Machine-learning estimates, not calculations

Compound	Functional	Remark	Work of separation W_sep [J/m2]
interface between Mg(0001) and cubic perovskite-structured SrMoO₃(110)	ML-predicted r2SCAN+rVV10	this method has passed no lab check, and failed one on pairs that react	1.48